Estimates, from a fitted model

For each compound: ML-estimated static dielectric constant; ML-estimated modulus of rigidity [GPa]; ML-estimated band gap [eV]; ML-estimated bulk modulus [GPa]; ML-estimated formation energy [eV per atom]
Li2TiNiO4, 16.1 80 2.68 131 -2.5
AlCLi, 13.8 121 2.08 118 -0.37
HoGaO3, 14.1 89 5.09 188 -3.1
CdClF, 9.5 19.9 5.61 49.2 -1.9
BeGeAs2, 11.9 55 1.44 78 -0.21
Ti0.25Zr0.25Hf0.23Mn0.02Sn0.25O2 [Pbcn], 26.7 80 3.19 179 -3.1
CsTi0.7W1.3O6, 24.6 43.0 3.28 74 -2.5
Ga2CoSe4, 10.8 23.8 1.86 44.3 -0.65
La2Se3SnO2, 19.4 30.5 1.70 61 -2.3
SrMn2PbO6 [P4mm], 58 73 1.45 132 -2.1
CoGeSe3, 11.5 20.1 1.30 35.3 -0.38
CeSn2O6 [C2/m], 17.2 71 3.09 160 -2.5
YbNdO3, 23.2 71 4.03 150 -3.7
Ba2NbInPr0.0252Nd0.0108O6.05, 30.3 82 3.66 149 -3.0
BaYO(AsO4), 11.9 42.8 4.96 84 -2.9
Ca0.2Sr0.8MnO3, 43.2 85 1.94 148 -2.6
Pr0.25Y0.75P3O9, 6.4 31.1 7.82 57 -2.9
H7C2SNO5, 5.2 9.0 5.19 18.3 -0.8
Be0.03Mg0.97O, 10.0 129 7.79 164 -3.1
MgVH2O4, 10.4 52 2.10 78 -2.1
Tb3Ti3Nb3Tl4O20, 109 47.2 2.88 96 -2.9
Sr2Co0.9Fe0.1Ti2O7, 28.2 59 2.21 131 -3.1
TbZrTaO6, 26.6 84 4.30 164 -3.6
Li3V2Co5O13, 10.4 50.0 1.59 108 -1.9